Surrogate-model predictions

Within surrogate HSE06, vacancy-mediated N_O (V_O partner) in charge state +3 in HfO2 (polar orthorhombic) is found to have a migration enthalpy of 1.25 eV. The Li_Al-S_As pair in zinc-blende AlAs (F-43m) was studied in ML-estimated HSE06, where its neutral complex dissociation energy equals 2.77 eV. Within surrogate HSE06, the nearest-neighbour pair of an interstitial F atom and the Zn-on-Ga substitution in β-Ga2O3 (C2/m) is found to have a binding energy of the neutral pair of 0.66 eV. Within ML-estimated HSE06, interstitial Co next to interstitial Cr in diamond cubic Si (Fd-3m) is found to have a pair binding energy at total charge +1 of 0.58 eV. The first-neighbour pair formed by the F_O substitutional defect and Sb occupying one In site in bixbyite In2O3 was studied in ML-predicted HSE06, where its reaction energy gain for F_O(+1) + Sb_In(+2) → F_O–Sb_In(+3) equals -0.95 eV. Within surrogate r2SCAN, the O_N-V_N pair, q = 0 in Si3N4 (β-phase) is found to have a diffusion barrier of 4.98 eV. The S-on-C substitution directly beside N on the C sublattice in 3C-SiC was studied in surrogate HSE06, where its fixed-charge binding energy (q = +1) equals -0.11 eV. Within surrogate HSE06, Ta on Zr's site next to Zn on Zr's site in baddeleyite (ZrO2) is found to have a binding energy of the complex formed via Ta_Zr(+1) + Zn_Zr(0) → Ta_Zr–Zn_Zr(+1) of 0.21 eV. Within estimated HSE06, Ga substituting for O next to a Ni atom at an interstitial site in sapphire (Al2O3) is found to have a binding energy (positive if they attract) (Ga_O(-1) + Ni_i(+1) → Ga_O–Ni_i(0)) of 1.85 eV. The nearest-neighbour configuration of the S_O substitutional defect and the Ni_i defect in zincite (ZnO) was studied in estimated HSE06, where its binding energy (positive if they attract) (between neutral defects) equals 0.15 eV. Within ML-HSE06, a nearest-neighbor pair of Ta replacing a W atom and substitutional Hf on the W sublattice in 2H-WSe2 (P63/mmc) is found to have a charge-conserving binding energy for Hf_W(0) + Ta_W(-1) + h⁺ → Hf_W–Ta_W(0) of 0.13 eV. Within ML-estimated HSE06, one Pt atom in place of a host Ge atom next to one Pt atom in place of a host Ge atom in Ge-I is found to have a binding energy when E_F lies at the conduction band's bottom of 0.71 eV. An interstitial Be atom as a nearest neighbour of the Be_i defect in wurtzite GaN was studied in surrogate HSE06 (remark: shallow levels aren't counted), where its (+2/+1) level measured from the valence band maximum equals 3.04 eV. Within estimated r2SCAN, Ge_Zn with a neighbouring V_Zn, q = 0 in zinc-blende ZnSe is found to have a rate-limiting migration barrier of 1.74 eV. Within ML-estimated r2SCAN, diffusing Ag interstitials in the +2 charge state in InGaAs2 (ordered zinc-blende) is found to have a kinetic barrier to long-range diffusion of 0.54 eV. Within ML-estimated r2SCAN, the interstitial C atom with charge +2 in La2O3 (P-3m1) (hexagonal) is found to have a migration barrier of 1.54 eV. Within estimated HSE06, P at an O site beside a Cl_O substitution in C-type Y2O3 (remark: shallow levels aren't counted) is found to have an energy of the +4/+2 transition above the valence band top of 2.04 eV. The nearest-neighbour pair of Y at a site normally held by Si and one Cu atom in an interstitial position in α-quartz SiO2 was studied in estimated HSE06, where its charge-neutral pair binding energy equals 6.18 eV. Within surrogate HSE06 hybrid DFT, a complex of vanadium in an interstitial position and Sn substituting for Al in wurtzite aluminum nitride is found to have a pair binding energy for Sn_Al (q = -1) + vanadiumᵢ (q = 0) -> (Sn_Al–vanadiumᵢ) (q = -1) (positive = bound) of 1.23 eV. Within estimated HSE06, a complex of a Br_C substitution and an extra, interstitial N atom in diamond is found to have a binding energy (positive if they attract) (Br_C(+1) + N_i(-1) → Br_C–N_i(0)) of 3.36 eV. Within ML-estimated HSE06, interstitial Ga, q = -1 in MgO (Fm-3m) (rock-salt) is found to have a kinetic barrier to long-range diffusion of 0.81 eV. Within ML-predicted HSE06, Ge on Ti's site next to Si on Ti's site in anatase TiO2 is found to have a Fermi-level-dependent binding energy at the host's own trapped hole's level of 0.18 eV. The K_Mo-Ta_Mo complex in bulk 2H-MoS2 was studied in estimated HSE06 (remark: shallow levels aren't counted), where its -2/-3 thermodynamic level below the CBM equals 0.22 eV. Within surrogate HSE06, the As_Ge-C_i pair in zinc-blende SiGe (an ordered alloy) is found to have a binding energy with the Fermi level at the valence band's top of 0.16 eV.